Calculated results with some random noise added

* monoclinic HfO2 (space group P21/c), empty O lattice site with In occupying one Hf site as its nearest neighbour: approximate HSE06 binding energy associated with In_Hf(-1) + v_O(+2) → In_Hf–v_O(+1) 0.88 eV